Estimates for ideal, clean interfaces

estimated r2SCAN+rVV10 predicts that Cmcm TiSi2(010) on P6/mmm BaAg5(11-21) has a work of separation W_sep of 1.9 J/m2. estimated r2SCAN+rVV10 predicts that SrO(100) covered by YZn(100) (remark: this method failed a lab check: work of separation) has a work of separation W_sep of 1.7 J/m2. estimated r2SCAN+rVV10 gives Li(110) deposited on ZrSi2(001) (remark: this method has passed no lab check, and failed one on pairs that react) a work of separation W_sep of 1.9 J/m2. estimated r2SCAN+rVV10 gives TaIr3(110) covered by ZrRu(110) a work of separation W_sep of 5 J/m2. estimated r2SCAN+rVV10 predicts that CeO2(110) covered by SiC2N4(110) has a work of separation W_sep of 0.6 J/m2. estimated r2SCAN+rVV10 predicts that ScPO4(110) covered by BaGeO3(001) has a work of separation W_sep of 0.8 J/m2. estimated r2SCAN+rVV10 gives Cr3Si(100) covered by TaMoN(001) a work of separation W_sep of 3.4 J/m2. estimated r2SCAN+rVV10 gives Ag(111) covered by LiZn(111) a work of separation W_sep of 1.5 J/m2. estimated r2SCAN+rVV10 gives TlF(001) covered by Mg2NF(101) a work of separation W_sep of 0.7 J/m2. estimated r2SCAN+rVV10 predicts that orthorhombic CaSnO3(001) covered by Pt3Si(10-1) (remark: this method failed a lab check: work of separation) has a work of separation W_sep of 1.7 J/m2. estimated r2SCAN+rVV10 predicts that TiTe2(0001) covered by TaNi2(110) has a work of separation W_sep of 1.6 J/m2. estimated r2SCAN+rVV10 predicts that Pmmn RuB2(100) on Pm-3m ZrRh3(111) has a work of separation W_sep of 4.4 J/m2.